Surrogate-model predictions

O on Hf's site next to a vacancy of Zr in HfZrO4 (Pc) (an ordered alloy) was studied in ML-predicted hybrid DFT (HSE06), where its binding energy of the complex (positive if bound) for Fermi level in the middle of the gap equals 1.03 eV. The selenium-copper pair (Se_O–Cu_i) in rutile SnO2 (#136) was studied in ML-predicted hybrid DFT (HSE06), where its binding energy of the complex (positive if bound) for Fermi level in the middle of the gap equals 0.4 eV. The bromine-lanthanum pair (Br_O–La_i) in hexagonal La2O3 (#164) was studied in estimated hybrid DFT (HSE06), where its binding energy of the complex (positive if bound) for neutral pair from neutral constituents equals 1.12 eV. A gallium substitutional adjacent to a vanadium substitutional in diamond (C) was studied in surrogate hybrid DFT (HSE06), where its binding energy of the complex (positive if bound) for Ga_C′ + vanadium_C^{•} → (Ga_C-vanadium_C)^{×} equals 1.46 eV. The magnesium-zinc pair (Mg_Si–Zn_Si) in beta-Si3N4 was studied in ML-hybrid DFT (HSE06), where its binding energy of the complex (positive if bound) for Mg_Si′ + Zn_Si^{×} → (Mg_Si-Zn_Si)′ equals 0.72 eV. Within estimated hybrid DFT (HSE06), the nitrogen-titanium pair (N_O–Ti_In) in bixbyite In2O3 (#206) is found to have a binding energy of the complex (positive if bound) for neutral pair from neutral constituents of 1.24 eV. Ba on Ge's site next to P on Ge's site in diamond-cubic Ge (Fd-3m) was studied in ML-estimated hybrid DFT (HSE06), where its binding energy of the complex (positive if bound) for Ba_Ge′ + P_Ge^{•} → (Ba_Ge-P_Ge)^{×} equals 1.21 eV. Within ML-predicted hybrid DFT (HSE06), Sn on Al's site next to Ti on Al's site in wurtzite AlN (P63mc) is found to have a binding energy of the complex (positive if bound) for neutral pair from neutral constituents of 0.66 eV. The aluminum-rhenium pair (Al_Ga–Re_Ga) in β-Ga2O3 (#12) was studied in ML-estimated hybrid DFT (HSE06), where its binding energy of the complex (positive if bound) for Al_Ga^{×} + Re_Ga^{•} → (Al_Ga-Re_Ga)^{•} equals -0.01 eV. The vacancy-chromium pair (V_P–Cr_i) in InP (indium phosphide) was studied in ML-hybrid DFT (HSE06), where its binding energy of the complex (positive if bound) for Fermi level at the valence band maximum equals -0.35 eV. Within ML-estimated hybrid DFT (HSE06), the phosphorus-hydrogen pair (P_Ga–H_i) in InGaZnO4 (indium gallium zinc oxide) (#10) (ordered alloy phase) is found to have a binding energy of the complex (positive if bound) for Fermi level at the valence band maximum of -0.42 eV. Within ML-estimated hybrid DFT (HSE06), the copper-strontium pair (Cu_Zr–Sr_Zr) in monoclinic ZrO2 (#14) is found to have a binding energy of the complex (positive if bound) for Fermi level at the conduction band minimum of -0.67 eV. The yttrium-manganese pair (Y_B–Mn_i) in hexagonal BN was studied in estimated hybrid DFT (HSE06), where its binding energy of the complex (positive if bound) for Y_B^{×} + Mn_i^{×} → (Y_B-Mn_i)^{×} equals 1.46 eV. Within ML-hybrid DFT (HSE06), the carbon-calcium pair (C_Hf–Ca_Hf) in monoclinic HfO2 (#14) is found to have a binding energy of the complex (positive if bound) for C_Hf′′′′ + Ca_Hf′′ → (C_Hf-Ca_Hf)′′′′′′ of -1.1 eV. Within estimated hybrid DFT (HSE06), Cl on As's site next to a vacancy of As in zinc-blende GaAs (F-43m) is found to have a binding energy of the complex (positive if bound) for Cl_As^{•} + V_As′ → (Cl_As-V_As)^{×} of 0.97 eV. The lutetium-silicon pair (Lu_Mo–Si_Mo) in 2H-MoS2 (#194) was studied in estimated hybrid DFT (HSE06), where its binding energy of the complex (positive if bound) for neutral pair from neutral constituents equals 0.41 eV.